Machine-learning estimates for possibly hypothetical materials (not simulated directly)

MoCoPt2 in P4/mmm by ML-PBEsol → ρ(300 K) 13.8 micro-ohm cm
1L-h-BN in contact with MoSi2(110) by ML-r²SCAN+rVV10 → ideal work of separation (unrelaxed) 0.36 J m-2
amorphous As9Sb32Te59 (at.%) by ML-r²SCAN with HSE06's shift (remark: a learned potential made the glass; this method failed a lab check) → estimated optical gap E_opt from Tauc extrapolation 0.65 eV
V11Ga4 in P-1, (001) surface by ML-r2SCAN → electron work function 4.29 eV